Surrogate-model predictions

- Pm-3n Nb3Ge(111) on Fm-3m Pt(111): surrogate r2SCAN+rVV10 work of separation W_sep 4.93 J m-2
- Pm-3m YPt3 (100)/I41md NbP (101) stack: surrogate r2SCAN+rVV10 work of separation W_sep 4.14 J m-2
- I4/mmm Y2BiO2 (103)/P21/m ZrTe3 (001) stack: surrogate r2SCAN+rVV10 work of separation W_sep 0.78 J m-2
- Pm-3m Sc3InN (100)/Fd-3m Ti2C (111) stack: surrogate r2SCAN+rVV10 work of separation W_sep 3.24 J m-2
- P-3m1 Ta2C (0001)/P-421c Pd4S (100) stack: surrogate r2SCAN+rVV10 work of separation W_sep 4.98 J m-2
- P63/mmc Ru(0001) on P42/mnm SnO2(100): surrogate r2SCAN+rVV10 (remark: this method failed a lab check: work of separation) work of separation W_sep 2.08 J m-2
- P42/mnm TaO2(101) on R-3 CaMgC2O6(10-11): surrogate r2SCAN+rVV10 (remark: this method failed a lab check: work of separation) work of separation W_sep 1.09 J m-2
- BaSO4 (100)/Pd (001) interface: surrogate r2SCAN+rVV10 (remark: this method failed a lab check: a work of adhesion's change between two substrates) work of separation W_sep 0.63 J m-2
- I4/mmm VNi3 (101)/I4/mcm BaTe2 (101) stack: surrogate r2SCAN+rVV10 (remark: this method failed a lab check: work of separation) work of separation W_sep 2.77 J m-2
- Pm-3m LuPd (100)/I4/mcm Co2B (101) stack: surrogate r2SCAN+rVV10 work of separation W_sep 4.49 J m-2
- LiYF4 (101)/Pt (001) interface: surrogate r2SCAN+rVV10 (remark: this method failed a lab check: a work of adhesion's change between two substrates) work of separation W_sep 0.54 J m-2
- P63/mmc La (0001)/Fm-3m Ca (100) stack: surrogate r2SCAN+rVV10 work of separation W_sep 1.23 J m-2
- P3121 GeO2(10-11) on F-43m CdSe(110): surrogate r2SCAN+rVV10 work of separation W_sep 0.76 J m-2
- Pnma Pt2Ge3(100) on R-3m AgInO2(01-12): surrogate r2SCAN+rVV10 (remark: this method failed a lab check: work of separation) work of separation W_sep 1.46 J m-2
- P6/mmm ThIr5 (10-10)/I-4 Zr3Te (110) stack: surrogate r2SCAN+rVV10 work of separation W_sep 5.7 J m-2
- P63/mmc BaAgP (0001)/P-3m1 Pr2O3 (0001) stack: surrogate r2SCAN+rVV10 work of separation W_sep 0.39 J m-2
- P21212 Pd7Se4 (100)/P21/c HfO2 (10-1) stack: surrogate r2SCAN+rVV10 (remark: this method failed a lab check: work of separation) work of separation W_sep 1.1 J m-2
- HfGeO4 (112)/Ce (111) interface: surrogate r2SCAN+rVV10 (remark: this method failed a lab check: a work of adhesion's change between two substrates) work of separation W_sep 3 J m-2
- Pm-3m LaPb3 (110)/Fmmm Cs2P3 (001) stack: surrogate r2SCAN+rVV10 (remark: this method failed a lab check: work of separation) work of separation W_sep 0.3 J m-2
- Fm-3m Ir (111)/Cmcm YSi (010) stack: surrogate r2SCAN+rVV10 work of separation W_sep 3.65 J m-2
- Pnnm CrB4 (100)/Pm-3m TiIr3 (100) stack: surrogate r2SCAN+rVV10 work of separation W_sep 6.14 J m-2
- I4/mmm WSi2(001) on Pm-3m SrMg(111): surrogate r2SCAN+rVV10 work of separation W_sep 2.41 J m-2
- Ti2N (110)/Rh (111) interface: surrogate r2SCAN+rVV10 (remark: this method has passed no lab check, and failed one on pairs that react) work of separation W_sep 4.57 J m-2
- Cmcm FeAl6 (111)/Im-3m Cr (110) stack: surrogate r2SCAN+rVV10 work of separation W_sep 3.83 J m-2